Estimated by a model fitted to DFT

Pm3̄m TbZn (100)/I4/mmm La₂O₂Te (101) interface | ML-r²SCAN+rVV10 (remark: this method failed a lab check: work of separation) | ideal work of separation 1.3 J/m²
Fm3̄m Rb₂PtCl₆ (111)/P3̄m1 Nd₂O₃ (0001) interface | ML-r²SCAN+rVV10 | ideal work of separation 0.87 J/m²
Pm3̄m ErMg (110)/I4/mcm Cr₅B₃ (101) interface | ML-r²SCAN+rVV10 | ideal work of separation 3.85 J/m²
interface between TiN (001) and MoSi₂ (101) (molybdenum disilicide type) | ML-r²SCAN+rVV10 (remark: this method has passed no lab check, and failed one on pairs that react) | ideal work of separation 1.89 J/m²
P6₃/mmc Co (101̄1)/I4₁/amd CaCrO₄ (110) interface | ML-r²SCAN+rVV10 (remark: this method failed a lab check: work of separation) | ideal work of separation 1.43 J/m²
I4/mmm In (101)/P4/nmm PbBrF (001) interface | ML-r²SCAN+rVV10 (remark: this method failed a lab check: work of separation) | ideal work of separation 0.25 J/m²
P2₁/m Ir₄Si₅ (101̄)/P2₁/m V₂O₅ (001) interface | ML-r²SCAN+rVV10 (remark: this method failed a lab check: work of separation) | ideal work of separation 1.85 J/m²
Pnnm CrB₄ (100)/P4/mbm Hf₃Ge₂ (100) interface | ML-r²SCAN+rVV10 | ideal work of separation 4.45 J/m²
Pm-3m MgAu(111) on P-3m1 Ni2In3(01-11) | ML-r²SCAN+rVV10 | ideal work of separation 1.95 J/m²
I4/mmm Ba2PbO4(001) on P-4m2 AlInAs2(001) [zincblende (100)] | ML-r²SCAN+rVV10 | ideal work of separation 1.11 J/m²
P3̄m1 Sb₂Te (0001)/P6₃/mmc Tc (101̄0) interface | ML-r²SCAN+rVV10 | ideal work of separation 2.33 J/m²
P6₃/mmc AuSn (101̄1)/R3̄ BaSnF₆ (112̄0) interface | ML-r²SCAN+rVV10 (remark: this method failed a lab check: work of separation) | ideal work of separation 0.37 J/m²
P6/mmm NdGa₂ (101̄1)/I4₁/amd Sn (100) interface | ML-r²SCAN+rVV10 | ideal work of separation 1.63 J/m²
R3m BaTiO₃ (112̄0)/Fd3̄m Co₃O₄ (110) interface | ML-r²SCAN+rVV10 | ideal work of separation 2.42 J/m²
I41/amd LuPO4(110) on Pnma Ca2Si(100) | ML-r²SCAN+rVV10 | ideal work of separation 0.72 J/m²
Pnma Ru₂Si (010)/Cmcm NbB (001) interface | ML-r²SCAN+rVV10 | ideal work of separation 4.68 J/m²
Sr(001) on B-ended TiB2(0001) (aluminium diboride structure) | ML-r²SCAN+rVV10 (remark: this method has passed no lab check, and failed one on pairs that react) | ideal work of separation 3.01 J/m²
I4̄2d CuAlTe₂ (103)/P6₃/mmc MoTe₂ (0001) interface | ML-r²SCAN+rVV10 | ideal work of separation 0.2 J/m²
P6₃/mmc WSe₂ (0001)/P3̄m1 Ho₂O₂Se (0001) interface | ML-r²SCAN+rVV10 | ideal work of separation 0.34 J/m²
Pm3̄m TiRe (110)/C2/c MgGeO₃ (110) interface | ML-r²SCAN+rVV10 (remark: this method failed a lab check: work of separation) | ideal work of separation 1.65 J/m²
Fm3̄m La (100)/I4/mcm Zr₂Si (101) interface | ML-r²SCAN+rVV10 | ideal work of separation 2.37 J/m²
Fm3̄m ScAs (100)/P6₃/mmc Nb₂AlC (0001) interface | ML-r²SCAN+rVV10 | ideal work of separation 3.28 J/m²
P4/mmm CoPt (100)/I4/mcm Ta₂Si (211) interface | ML-r²SCAN+rVV10 | ideal work of separation 4.67 J/m²
P63/mcm Zr5Si3(10-10) on Fm-3m Pt(110) | ML-r²SCAN+rVV10 | ideal work of separation 5.9 J/m²